{"formula": "SrPd4Au8", "sg": "I4/mmm", "case": "(103)-oriented surface", "xc": "ML-r2SCAN", "workfunction [eV]": 4.5}
{"formula": "Bi2O2Se(101) (I4/mmm)/Li3TaO4(001) (C2/c)", "xc": "ML-r²SCAN+rVV10 with HSE06 band edges", "valence band step from Li3TaO4 to Bi2O2Se [eV]": 2.5}
{"formula": "CaLa2Ra2O6", "sg": "C2/c", "xc": "ML-r2SCAN", "modulus of elasticity in shear [GPa]": 39}
{"formula": "ScAs on 6H-SiC(000-1)", "xc": "ML-r2SCAN", "interfacial energy per unit area (γ_int) [J m⁻²]": 2.2}
{"formula": "Ga3Ni9Pt14", "sg": "I4/m", "case": "(101) surface", "xc": "ML-r2SCAN", "surface energy γ [J m⁻²]": 1.9}
{"formula": "In8BiSb7", "sg": "F-43m", "case": "indium vacancy (V_{In}) diffusion, ion charge: 3, path: the easiest", "xc": "ML-r²SCAN on a learned potential's paths", "migration barrier E_m [eV]": 1.5}
{"formula": "AlN(10-10) (P63mc) covered by Ag2SiS3(001) (P21/c), lattice match 2", "xc": "ML-r²SCAN+rVV10", "remark": "this method failed a lab check", "interface separation energy [J m⁻²]": 1.1}
{"formula": "V3Si on β-Ga2O3(100)", "xc": "ML-r2SCAN", "interfacial energy per unit area (γ_int) [J m⁻²]": -0.1}
{"formula": "NaTeO4", "sg": "Cccm", "xc": "ML-r2SCAN", "bulk modulus K [GPa]": 52}
{"formula": "MnAg2F6", "sg": "P-1", "xc": "ML-HSE06", "electronic contribution to the dielectric constant": 3.5}
{"formula": "Ge(110) with a ZrGa overlayer", "xc": "ML-r²SCAN with HSE06 band edges", "remark": "this method failed a lab check", "Schottky barrier Φ_n [eV]": 0.5}
{"formula": "BaNi2Ir3", "sg": "P6/mmm", "xc": "ML-HSE06", "estimated VBM–CBM gap [eV]": 0.0}